GaAl on amorphous SiO2 | ML-r2SCAN (remark: a learned potential made the glass; this method failed a lab check) | metal gate effective work function 4.07 eV
Mo2N/AlSb(001) interface | ML-r2SCAN | areal energy density of the interface 0.72 J/m^2
a-YO0.91N0.39 on top of GaP | ML-r2SCAN with hybrid band edges (remark: a learned potential made the glass; this method failed a lab check) | E_c(Y1O0.91N0.39) - E_c(GaP) 0.55 eV
Bi3CoSe6 (Cmc21) | ML-r2SCAN | hole effective mass 1.57 m0
MoS2(0001) (P63/mmc)/ZrO2(100) (P42/nmc) junction, fit 2 | ML-r2SCAN+rVV10 (remark: this method failed a lab check) | work of separation 0.48 J/m^2
a-Er2Si2O7 on top of 4H-SiC | ML-r2SCAN with hybrid band edges (remark: a learned potential made the glass; this method failed a lab check; 4f levels left out) | E_c(Er2Si2O7) - E_c(4H-SiC) 1.58 eV
amorphous As60Sc28Ti12 oxide | ML-r2SCAN (remark: a learned potential made the glass) | predicted energy gap including band tails 3.28 eV
TiH2/Si(001) interface, with Pd segregated at the interface | ML-r2SCAN with HSE06 band edges (remark: this method failed a lab check) | electron injection barrier 0.43 eV
non-crystalline AlGaOxNy (Al:Ga = 54:46, O:N = 88:12) | ML-HSE06 (remark: a learned potential made the glass) | predicted energy gap including band tails 3.93 eV
ZrTi7I12Br12 (P-3c1) | ML-HSE06 | predicted band-gap energy 1.90 eV
NbP(001) (I41md)/RaGe3(100) (Pm-3m) junction | ML-r2SCAN+rVV10 (remark: this method failed a lab check) | work of separation 3.06 J/m^2
C15H8Cl5NO (P-1) | ML-r2SCAN+rVV10 | formation energy -0.09 eV per atom
Y dissolved in Ni at 650 K | ML-r2SCAN | Gibbs energy of GB segregation -1.69 eV
non-crystalline C56La33O11 (2.133 g/cc) | ML-r2SCAN+rVV10 (remark: a learned potential made the glass) | modulus of elasticity in tension 79 GPa
Pd/SiGe(110) interface | ML-r2SCAN with HSE06 band edges (remark: this method failed a lab check) | electron injection barrier 0.77 eV
Mg(TaO3)2 (P212121) | ML-r2SCAN+rVV10 | formation energy -3.19 eV per atom